ML-r2SCAN with HSE06 band edges gives a Zr_Y center in yttrium scandate [P6_3cm] (in the growth limit that most favours this defect) (remark: further charges may be stable) a formation energy ΔE_f with the Fermi level at the center of the bandgap of -1.5 eV.
ML-r2SCAN+U predicts that MnCuLu2O5 [P-6m2] (remark: without LO-TO splitting) has a maximum zone-center phonon frequency (no LO-TO splitting) of 682 cm-1.
ML-r2SCAN+rVV10 with HSE06 band edges gives Ir(111) on Ga2O3(11−20) (corundum structure) an n-type Schottky barrier height of 1.3 eV.
ML-DFT-HSE06 predicts that B12H12UBr3N2 [P-1] has an estimated electronic band gap of 2.1 eV.
ML-r2SCAN+rVV10 predicts that monolayer SnSe on As(0001) has an unrelaxed interfacial cleavage energy of 0.4 J/m^2.
ML-r2SCAN+rVV10 with HSE06 band edges gives cubic Ir (111) on a tetragonal Bi2O2Se (101) substrate (remark: this method failed a lab check) an n-type Schottky barrier height of -0.2 eV.
ML-DFT-r2SCAN predicts that RhNi4Sc [F-43m] has a heat of formation of -0.3 eV atom⁻¹.
ML-DFT-r2SCAN gives Li2AsP [P21/c] an average linear thermal expansivity at room temperature of 24 ppm/°C.
ML-r2SCAN+U, with HSE06's ε∞ gives GaGd3O6 [Cmc2_1] a static relative permittivity of 14.
ML-DFT-HSE06 predicts that Cu5Sr10O17 [P-1] has a hole effective mass m_h* of 2.9 m₀.
ML-r2SCAN+U gives Mn4MgSr3F16 [P4/mnc] (remark: without LO-TO splitting) a maximum zone-center phonon frequency (no LO-TO splitting) of 498 cm-1.
ML-DFT-r2SCAN gives Ir3NiSi4 [Pm] a bulk modulus K of 217 GPa.
ML-r2SCAN and r2SCAN+rVV10 gives Li2CsP [Pmmn] a static relative permittivity of 11.
ML-r2SCAN+rVV10 gives MoSe2 monolayer/TaS2 an unrelaxed interfacial cleavage energy of 0.4 J/m^2.
ML-r2SCAN with hybrid band edges gives amorphous Al0.9Zr0.1O1.55 on Ge (remark: a learned potential made the glass; this method failed a lab check) a conduction band offset (CBO, the insulator relative to the semiconductor) of 2.9 eV.
ML-DFT-r2SCAN predicts that CrSi/Si (001), with interfacial Li has a γ_int of 1.4 J/m^2.
ML-r2SCAN+rVV10 with HSE06 band edges predicts that monolayer GaTe on Mg(0001) (remark: this method failed a lab check) has an n-type Schottky barrier height of 0.4 eV.
ML-r2SCAN+rVV10 predicts that amorphous Ge4Te71In25 (remark: a learned potential made the glass) has a ρ of 5.8 g/cm^3.
ML-DFT-HSE06 predicts that the (100) surface of CoFeO(PO4) [Pnma] (from the bulk band edges) has a VBM depth below vacuum of 8.9 eV.
ML-DFT-r2SCAN gives HfHo3O [Pnma] a heat of formation of -1.2 eV atom⁻¹.
ML-DFT-r2SCAN predicts that the (111) surface of Tb16ZnP15 [Im-3m] has a surface energy σ of 1.2 J/m^2.
ML-DFT-r2SCAN predicts that Rb3FrSiAs3P2 [Ibam] has an average lattice thermal conductivity κ_L at room temperature without isotope scattering (Boltzmann transport equation, r2SCAN) of 0.4 W/(m K).
ML-DFT-r2SCAN gives the (001) surface of Th2CN [P4/mmm] an E_vac − E_F of 2.1 eV.
ML-DFT-r2SCAN gives GaPd14W [P4/mmm] a plasma energy of 3.5 eV.